ML estimates for real and hypothetical materials (not first-principles results):

NaBaPtH₃ [P6₃/mmc] was studied in ML-r²SCAN, where its bulk modulus divided by modulus of rigidity equals 2.5. Within ML-r²SCAN+rVV10, Li₂ZnSnTe₄ [I4̄] is found to have a bulk modulus divided by modulus of rigidity of 2.3. Within ML-r²SCAN, MgULa2O7 [Pbcm] is found to have a bulk modulus divided by modulus of rigidity of 2.2. Within ML-r²SCAN, Ba₄MgZn₂ [R3̄m] is found to have a bulk modulus divided by modulus of rigidity of 1.9. Within ML-r²SCAN+rVV10, TlBiPbCl₃F₃ [P2₁/c] is found to have a bulk modulus divided by modulus of rigidity of 2.7. Within ML-r²SCAN, Zr₁₂ScV₂Ge₁₅ [I4/mmm] is found to have a bulk modulus divided by modulus of rigidity of 1.6. Ba₂YZn₆ [P6/mmm] was studied in ML-r²SCAN, where its bulk modulus divided by modulus of rigidity equals 3.2. Within ML-r²SCAN, Sb₃Au₄ [I4/mmm] is found to have a bulk modulus divided by modulus of rigidity of 5.2. Tb₆IrBr₁₀ [P1̄] was studied in ML-r²SCAN+rVV10, where its bulk modulus divided by modulus of rigidity equals 1.6. Within ML-r²SCAN, HfZn₂Ni₂MoRh₂ [F4̄3m] is found to have a bulk modulus divided by modulus of rigidity of 3.3. La₈Mn₃Be₁₂CrPd₁₆ [P4̄m2] was studied in ML-r²SCAN, where its bulk modulus divided by modulus of rigidity equals 3.3. Within ML-r²SCAN, TaRuRhPt [Pmmm] is found to have a bulk modulus divided by modulus of rigidity of 1.7. Sc₈V₂In [C2/m] was studied in ML-r²SCAN, where its bulk modulus divided by modulus of rigidity equals 2.0. Ni₂GeSb₆S₁₂ [Pca2₁] was studied in ML-r²SCAN+rVV10, where its bulk modulus divided by modulus of rigidity equals 1.6. Ga₂Ni₃Zn [P3̄m1] was studied in ML-r²SCAN, where its bulk modulus divided by modulus of rigidity equals 3.7. Within ML-r²SCAN, Sr4Ti4In7SiGe4 [P21] is found to have a bulk modulus divided by modulus of rigidity of 1.7. Within ML-r²SCAN, Y₂Zn₂₅Pd₆Pt₂ [P1̄] is found to have a bulk modulus divided by modulus of rigidity of 3.0. Within ML-r²SCAN, Ca₃Mn₃Zn₃CuSn₉ [P2/m] is found to have a bulk modulus divided by modulus of rigidity of 1.7. Within ML-r²SCAN, CaSnSb₂S₆ [C2/c] is found to have a bulk modulus divided by modulus of rigidity of 2.3. Si₆Mo₄As₃P₂ [P4/mmm] was studied in ML-r²SCAN, where its bulk modulus divided by modulus of rigidity equals 1.3. Within ML-r²SCAN, SrTiW₂Al [I4̄m2] is found to have a bulk modulus divided by modulus of rigidity of 2.0. Within ML-r²SCAN, Sr₂Ru₂B₂C [C2/m] is found to have a bulk modulus divided by modulus of rigidity of 1.9. Cd3BeS8 [R3] was studied in ML-r²SCAN, where its bulk modulus divided by modulus of rigidity equals 2.7. Within ML-r²SCAN, Ba₂Zn(AsO₄)₂ [C2/m] is found to have a bulk modulus divided by modulus of rigidity of 2.6.